Estimates, from a fitted model

ML-estimated electronic permittivity:
Sr3CaTe9Nb2 | 9.7
Al0.9In0.1N | 4.34
Fd-3m Cr2Cu0.1Fe0.9S4 | 11.7
NiCr2Se4 | 15.2
Pb0.92Si0.08Se | 21.1
VSmClO3 (C2/m, no. 12) | 4.03
SmNa5Br8 | 2.86
Sc2HgS4 | 6.8